Estimated by a model fitted to DFT

## Y3Al5O12 (space group Ia-3d), Cl migration by the vacancy mechanism, garnet, on O's site, paired with a vacancy of O, charge +1
ML-predicted DFT-r2SCAN results
migration barrier: 3.62 eV

## wurtzite zinc(II) oxide, ruthenium diffusing interstitially, charge state +2
ML-DFT-r2SCAN results
migration barrier: 1.6 eV

## Nb (space group Im-3m), Ru migration by the vacancy mechanism, bcc, on Nb's site, paired with a vacancy of Nb
estimated DFT-r2SCAN results
migration barrier: 1.57 eV

## zircon-type ZrSiO4, indium diffusing interstitially, charge state +1
ML-estimated DFT-HSE06 results
migration barrier: 0.22 eV

## C54 titanium disilicide, silicon-vacancy-assisted migration of silicon-site gold
surrogate DFT-r2SCAN results
migration barrier: 1.33 eV

## zinc blende boron nitride, chromium diffusing interstitially, charge state 0
ML-predicted DFT-r2SCAN results
migration barrier: 2.23 eV

## Al2O3 (space group C2/m), Br migration by the interstitial mechanism, θ-phase, charge +3
ML-DFT-r2SCAN results
migration barrier: 0.94 eV

## zinc blende gallium(III) phosphide, zirconium diffusing interstitially, charge state +4
estimated DFT-HSE06 results
migration barrier: 2.37 eV

## ordered zinc blende SiGe, aluminum diffusing interstitially, charge state -1
ML-predicted DFT-r2SCAN results
migration barrier: 1.12 eV

## α-quartz silicon dioxide, iron diffusing interstitially, charge state 0
estimated DFT-HSE06 results
migration barrier: 0.37 eV

## monoclinic hafnia, hafnium-vacancy-assisted migration of hafnium-site cadmium, charge state -6
ML-predicted DFT-HSE06 results
migration barrier: 2.43 eV

## orthorhombic yttrium trifluoride, cobalt diffusing interstitially, charge state +2
ML-estimated DFT-r2SCAN results
migration barrier: 1.73 eV